* V₂Ni₄La₃ in #12: ML-DFT-r2SCAN phonon-limited resistivity at 300 K 154 μΩ cm
* W₇Mn in #123: ML-DFT-r2SCAN phonon-limited resistivity at 300 K 10.5 μΩ cm